Surrogate-model predictions for possibly hypothetical materials (not first-principles results):

compound, space group, case, functional, result
Ba₂Mg₃F₁₀, "C2/m, monoclinic", at 300 K, ML-r²SCAN, lattice thermal conductivity without isotope scattering 1.63 W m⁻¹ K⁻¹
CaMn₂Nb₄O₁₀, "Pnnm, orthorhombic", temperature: 300, ML-r²SCAN, r2SCAN-BTE orientationally averaged lattice thermal conductivity at room temperature in the isotopically pure limit 7.7 W m⁻¹ K⁻¹
BaHg₃ZnTe₅, "P2₁3, cubic", -, ML-r2SCAN+D4, r2SCAN-BTE orientationally averaged lattice thermal conductivity at room temperature in the isotopically pure limit 0.267 W m⁻¹ K⁻¹
MgZn2(SbO4)2, P21/c, at 300 K, ML-r²SCAN, lattice thermal conductivity without isotope scattering 4.7 W m⁻¹ K⁻¹
YGa₄N₅, "Cmc2₁, orthorhombic", at 300 K, ML-r²SCAN, lattice thermal conductivity without isotope scattering 26.4 W m⁻¹ K⁻¹
ordered MgGe₀.₅Si₀.₅As₂, "I4̄, tetragonal", at 300 K, ML-r²SCAN, lattice thermal conductivity without isotope scattering 17.4 W m⁻¹ K⁻¹
LiCrTe2, P-3m1, at 300 K, ML-r2SCAN+rVV10, lattice thermal conductivity without isotope scattering 4.6 W m⁻¹ K⁻¹
Mg(HSeO₃)₂ (magnesium hydrogen selenite), "P2₁/c, monoclinic", at 300 K, ML-r²SCAN, lattice thermal conductivity without isotope scattering 2.74 W m⁻¹ K⁻¹
ZnTiO₃ (zinc metatitanate), "P1, triclinic", temperature: 300, ML-r²SCAN, r2SCAN-BTE orientationally averaged lattice thermal conductivity at room temperature in the isotopically pure limit 4.4 W m⁻¹ K⁻¹
NaNb₃O₈ (sodium triniobate), "Ibam, orthorhombic", -, ML-r²SCAN, r2SCAN-BTE orientationally averaged lattice thermal conductivity at room temperature in the isotopically pure limit 2.84 W m⁻¹ K⁻¹
Mg₄B₆O₁₂Te, "I4̄3m, cubic", at 300 K, ML-r²SCAN, lattice thermal conductivity without isotope scattering 11.9 W m⁻¹ K⁻¹
Rb₂SnAs₂, "Ibam, orthorhombic", -, ML-r2SCAN+rVV10, r2SCAN-BTE orientationally averaged lattice thermal conductivity at room temperature in the isotopically pure limit 0.86 W m⁻¹ K⁻¹
YAl₂InCu₄Te₈, "P1̄, triclinic", -, ML-r2SCAN+rVV10, r2SCAN-BTE orientationally averaged lattice thermal conductivity at room temperature in the isotopically pure limit 1.59 W m⁻¹ K⁻¹
LuNbO₄ (lutetium niobate), "C2/c, monoclinic", at 300 K, ML-r²SCAN, lattice thermal conductivity without isotope scattering 4.8 W m⁻¹ K⁻¹
SrBiO₂F, "P2₁/m, monoclinic", at 300 K, ML-r²SCAN, lattice thermal conductivity without isotope scattering 2.88 W m⁻¹ K⁻¹
UMnO₅, "Pcca, orthorhombic", at 300 K, ML-r2SCAN+U, lattice thermal conductivity without isotope scattering 9.3 W m⁻¹ K⁻¹